Machine-learning estimates, not calculations

Compound  Space group  Case  Method  Remark  Result
3C-SiC  F-43m  Br_C-Al_Si associate  estimated HSE06  -  binding energy (positive if they attract) (Fermi level at the valence band's top) 1.77 eV
beta-Ga2O3  C2/m  Si_O-F_O associate  ML-HSE06  shallow levels aren't counted  transition level above valence band (+1/-1) 3.14 eV
ferroelectric orthorhombic HfO2  -  Re_Hf-Lu_Hf associate  ML-HSE06  -  binding energy (positive if they attract) (Lu_Hf(-1) + Re_Hf(+1) → Lu_Hf–Re_Hf(0)) 0.24 eV
GaN  -  Ba_Ga-As_N associate  ML-HSE06  shallow levels aren't counted  transition level above valence band (+2/+1) 0.46 eV
monoclinic ZrO2  -  Cu_i-Cr_i associate  estimated HSE06  -  binding energy (positive if they attract) (Cr_i(+2) + Cu_i(+1) → Cr_i–Cu_i(+3)) 0.08 eV
GaAs  F-43m  Mn migration by the interstitial mechanism, zinc-blende, charge 0  ML-predicted r2SCAN  -  migration barrier 0.42 eV
AlN  -  Si_N-C_N associate  estimated HSE06  shallow levels aren't counted  transition level above valence band (+3/+2) 0.84 eV
alpha-BeO  -  S_O-F_O associate  estimated HSE06  shallow levels aren't counted  transition level above valence band (+2/+1) 0.79 eV